Machine-learning estimates for real and hypothetical materials (not simulated directly)

When Sn3V2Cl9 in Cm is calculated with ML-HSE06, the estimated bandgap is 1.79 eV.
We ran ML-r²SCAN on the (112) facet of ordered In$_{0.75}$Ga$_{0.25}$Ni in I4/mmm and found that its specific surface energy is 1.12 J m⁻².
We ran ML-r2SCAN+rVV10 with HSE06 band edges on the Hf(10$\bar{1}$0) (P6$_{3}$/mmc)/Rb$_{2}$S(111) (Fm$\bar{3}$m) contact (remark: this method failed a lab check) and found that its electron barrier height is 0.06 eV.
When the junction between In$_{0.125}$Al$_{0.875}$As$_{0.0625}$Sb$_{0.9375}$ and AlAs$_{0.1875}$Sb$_{0.8125}$, (001) orientation, at the in-plane lattice constant of GaSb is calculated with ML-HSE06 with spin–orbit coupling (remark: this method failed a lab check), the VBO (first layer relative to the second layer) is 0.15 eV.